ML estimates for real and hypothetical materials (not simulated directly)

We ran ML-r2SCAN+rVV10 with HSE06 band edges on CoSn(0001) on top of rhombohedral MoS2(0001) (remark: this method failed a lab check) and found that its hole Schottky barrier is 0.78 eV.
When TiO2(100) (P4_2/mnm) with a Sr2NBr(10-14) overlayer is calculated with ML-r2SCAN+rVV10 with HSE06 band edges, the CBO (Sr2NBr − TiO2) is 1.88 eV.
We ran ML-r2SCAN+rVV10 on Ra2SbO2SeI [P2_1/m] and found that its effective electron mass in the c direction is 1.25 m0.
We ran ML-HSE06 on MgMoC2 [I-42d] and found that its calculated density is 4.45 g/cm^3.